Estimates, from a fitted model

Nominal ML-estimated room-temperature resistivity of Mn₃V₇B₈: 29.0 μΩ cm
Nominal ML-estimated mean atomic volume of BaSi₃: 22.3 Å³